ML estimates for known or invented materials (not calculations):

We ran ML-r2SCAN+D3 on amorphous Si$_{21}$Sb$_{8}$As$_{71}$ (remark: a learned potential made the glass) and found that its energy of formation is -0.06 eV per atom. We ran ML-r2SCAN on trigonal Ni$_{3}$Ti$_{2}$Nb (P$\bar{3}$m1) and found that its bulk resistivity at room temperature is 115 uOhm cm. When Mo vacancy (V$_{\mathrm{Mo}}$) diffusion in triclinic Mo$_{6}$CaS$_{8}$ (P$\bar{1}$) (path: the easiest) is calculated with ML-r2SCAN+rVV10 on a learned potential's paths, the activation barrier for hopping is 1.69 eV. We ran an ML model of the study of adsorption in HSE06 (starting from r2SCAN's structures) on a (211)-oriented surface of tetragonal AlRuSb (P$\bar{4}$2m) and found that its E$_{ad}$ of Cl using HSE06 is -1.44 eV. We ran ML-r2SCAN+rVV10 on the Au(111)–litharge-type PbO(001) interface (remark: this method failed a lab check) and found that its interfacial cleavage energy is 0.68 J/m2. When amorphous Si$_{0.71}$Ti$_{0.18}$B$_{0.11}$O$_{1.367}$N$_{0.385}$ is calculated with ML-r2SCAN+rVV10 (remark: a learned potential made the glass), the ρ is 2.61 g/cm3. We ran ML-r2SCAN+rVV10 on amorphous Zn79Pt12Sn9 oxide (remark: a learned potential made the glass) and found that its Young's modulus E is 96 GPa. We ran ML-r2SCAN+rVV10 on triclinic C$_{24}$H$_{26}$Br$_{2}$O$_{14}$Mg$_{2}$ (P$\bar{1}$) and found that its bulk modulus is 18.8 GPa. We ran ML-r2SCAN on amorphous 85.2Ga$_{2}$O$_{3}$-14.8ZrO$_{2}$ (mol%) (remark: a learned potential made the glass) and found that its ε$_{s}$ is 12.1. When Nb2Te4O13 (Pc) is calculated with ML-r2SCAN (remark: without LO-TO splitting), the top zone-centre optical mode is 916 cm⁻¹. When the GeSn (6.25% Sn)/GaAsSb (31.25% Sb) heterojunction, coherently strained to (001)-oriented Ge is calculated with ML-HSE06+SOC (remark: this method failed a lab check), the conduction band offset ΔE$_{c}$ (positive if lower in Ge$_{0.9375}$Sn$_{0.0625}$) is 0.10 eV. When La6CoIn2 (P-62m) is calculated with ML-r2SCAN, the ω$_{p}$ is 2.13 eV. When the LaGa$_{0.75}$Sc$_{0.25}$O$_{3}$/Ba$_{0.5}$Pb$_{0.5}$Zr$_{0.5}$Ge$_{0.5}$O$_{3}$ heterojunction, coherently strained to (001)-oriented Sr$_{0.5}$Pb$_{0.5}$HfO$_{3}$ is calculated with an ML model of a dielectric-dependent hybrid+SOC (remark: this method failed a lab check), the valence band offset ΔE$_{v}$ (positive if lower in Ba$_{0.5}$Pb$_{0.5}$Zr$_{0.5}$Ge$_{0.5}$O$_{3}$) is -0.38 eV. When orthorhombic ZnGe (Pnma) is calculated with ML-r2SCAN, the average linear thermal expansivity at T = 300 K is 17.0 ppm/K. We ran an ML model of the study of adsorption in HSE06 (starting from r2SCAN's structures) on a (001)-oriented surface of orthorhombic VMgLiO$_{4}$ (Imma) and found that its E$_{ads}$ of OH (HSE06) is 1.93 eV. We ran ML-r2SCAN on a neutral In-site vacancy in orthorhombic In$_{2}$IrMg (Cmcm) (In-rich) and found that its formation energy is 1.61 eV. We ran ML-r2SCAN on a (310)-oriented surface of cubic Ga$_{7}$Ca$_{6}$Se$_{16}$ (I$\bar{4}$3d) and found that its surface energy σ is 0.37 J/m2. We ran ML-r2SCAN on ZrSi on CdS(0001) and found that its interfacial energy per unit area (γ$_{int}$) is -0.52 J/m2. We ran ML-r2SCAN on orthorhombic YLiO$_{2}$ (Pnma) and found that its predicted band gap E$_{g}$ is 5.23 eV. We ran ML-r2SCAN+rVV10 on a (010)-oriented surface of triclinic Sr$_{2}$V$_{4}$S$_{12}$·6H$_{2}$O (P$\bar{1}$) and found that its valence band maximum below the vacuum level is 6.05 eV. When amorphous Ge13Te57As30 is calculated with ML-r2SCAN+rVV10 (remark: a learned potential made the glass), the formation energy E$_{f}$ is 0.09 eV per atom. We ran ML-r2SCAN+rVV10 on amorphous Si$_{0.59}$Ta$_{0.41}$O$_{1.103}$N$_{0.735}$ (remark: a learned potential made the glass) and found that its ρ is 5.46 g/cm3. We ran an ML model of the study of a defect (r2SCAN, against HSE06's band edges) on Cl on O's site in Ca2AlNbO6 (R3) (remark: further charges may be stable) and found that its formation energy of the defect with the Fermi level at mid-gap, under growth conditions that favour it is 1.39 eV. When 2L-Zn$_{2}$Tl$_{2}$Se$_{5}$ is calculated with ML-r2SCAN+rVV10 (remark: this method failed a lab check), the reversible work of separation per unit interface area is 0.344 J/m2.